Values estimated by a neural network for materials that may not exist (not calculations):

Crystal & Symmetry & Case & Theory & Remark & Result \\
\hline
cubic AlCo$_{3}$Ni$_{2}$Ru$_{2}$ & Fm$\bar{3}$m & - & ML-r2SCAN meta-GGA & - & ΔE$_{f}$ -0.1 eV/atom \\
rhombohedral Ca$_{2}$RuInI$_{6}$ & R$\bar{3}$ & - & ML-r2SCAN meta-GGA & - & compression modulus 13 GPa \\
rhombohedral Cs$_{3}$ZnMn$_{2}$Cl$_{9}$ & R3m & - & ML-r2SCAN+U+rVV10 & - & effective mass of electrons 0.6 m0 \\
TcCl$_{3}$ in bilayer form & - & - & ML-r2SCAN+rVV10 & this method failed a lab check & work of adhesion (W$_{ad}$) 0.23 J/m^2 \\
rhombohedral Eu$_{6}$Ta$_{7}$N$_{14}$(0001) surface & R$\bar{3}$ & - & ML-r2SCAN meta-GGA & - & E$_{vac}$ − E$_{F}$ 2.5 eV \\
tetragonal Co$_{2}$Be$_{9}$Ge & P$\bar{4}$m2 & - & ML-r2SCAN meta-GGA & - & plasma frequency 3.0 eV \\
melt-quenched amorphous GeAsSe (atomic ratio Ge:As:Se = 51:16:33) & - & - & ML-r2SCAN+D3 & a learned potential made the glass & formation energy E$_{f}$ 0.0 eV/atom \\
Hg$_{0.6875}$Zn$_{0.3125}$Se$_{0.75}$Te$_{0.25}$/In$_{0.0625}$Al$_{0.625}$Ga$_{0.3125}$Sb, coherently strained to (110)-oriented InP & - & - & ML-HSE06 + SOC & this method failed a lab check & conduction band offset (second layer relative to the first layer) 1.1 eV \\
orthorhombic Sr$_{6}$As$_{3}$O & Cmc2$_{1}$ & - & ML-r2SCAN+rVV10 & - & ΔE$_{f}$ -1.5 eV/atom \\
cubic La$_{3}$Ni$_{4}$Ga$_{4}$ & I$\bar{4}$3m & V$_{Ga}^{0}$, gallium-rich environment & ML-r2SCAN meta-GGA & - & defect formation enthalpy ΔH$_{f}$ 2.3 eV \\
trigonal Sc$_{2}$C(01$\bar{1}$2) surface & P$\bar{3}$m1 & - & ML-r2SCAN meta-GGA & - & E$_{vac}$ − E$_{F}$ 3.1 eV \\
melt-quenched amorphous Zr$_{12.9}$Si$_{12.2}$Hf$_{5.1}$La$_{3.7}$O$_{66}$ & - & - & ML-r2SCAN+rVV10 & a learned potential made the glass & E 100 GPa \\